- cubic CuBr(110) on an orthorhombic LaYO3(001) substrate: ML-r²SCAN+rVV10 with HSE06 band edges valence offset (film less substrate) 1.52 eV
- chalcopyrite-type CuPN2(101) on a cubic AgSbF6(100) substrate: ML-r²SCAN+rVV10 with HSE06 band edges valence offset (film less substrate) 1.61 eV
- rhombohedral SmSI(0001) on a B1 MgO(100) substrate: ML-r²SCAN+rVV10 with HSE06 band edges (remark: 4f levels left out) valence offset (film less substrate) -0.35 eV
- tetragonal MgF2(110) on a monoclinic TaON(100) substrate: ML-r²SCAN+rVV10 with HSE06 band edges valence offset (film less substrate) -3.52 eV